Machine-learning estimates, not calculations

Formula, Space group, System, Theory, Remark, Result
β-Si3N4, -, Na_Si-Ta_Si pair, ML-predicted HSE06, -, pair binding energy at total charge -1 1.64 eV
SiO2, -, "S in interstitial configuration, q = +2, α-quartz", ML-r2SCAN, -, rate-limiting migration barrier 0.95 eV
SiC, F-43m, "S interstitial with charge +1, 3C", ML-predicted HSE06, -, diffusion barrier 1.93 eV
α-Al2O3, R-3c, Se_O-Ti_Al pair, surrogate HSE06, shallow levels aren't counted, energy of the +3/+2 transition above the valence band top 0.96 eV